Approximate values: calculated results with some random noise added.

Within approximate r²SCAN, the energy of segregation to the interface from within Al0.25Ga0.75As for a substitutional Ge impurity (Al or Ga site) at the Al0.25Ga0.75As/GaAs(001) interface (0.78×10¹⁴ cm⁻²) comes to about 0.0 eV.
In approximate r²SCAN, the energy of segregation to the interface from within GaAs associated with Cu in an interfacial interstitial site of the GaAs/Ge(001) heterostructure (1.55×10¹⁴ cm⁻²) (remark: another sort of site lies lower) is -0.31 eV.
The interface segregation energy E_seg with respect to bulk Si obtained with approximate HSE06 for Tl in place of Ge or Si at the interface of Si on Si0.75Ge0.25(001) (1.66×10¹⁴ per cm²) (remark: the alloy is an ordered stand-in) is about -0.2 eV.
When Se in place of N at the interface of AlN on GaN(0001) (2.85×10¹⁴ per cm²) is treated with approximate r²SCAN, the energy of segregation to the interface from within GaN is about 0.0 eV.
The approximate r²SCAN data give the energy of segregation to the interface from within Si0.75Ge0.25 for substitutional Bi on Ge or Si sites at the Si0.75Ge0.25/Si(110) interface (0.6×10¹⁴ cm⁻²) (remark: the alloy is an ordered stand-in) as 0.03 eV.
For reference, the approximate HSE06 energy of segregation to the interface from within Si0.5Ge0.5 for Cl in an interfacial interstitial site of the Si0.5Ge0.5/Si(001) heterostructure (1.69×10¹⁴ cm⁻²) (remark: the alloy is an ordered stand-in) is about 0.01 eV.
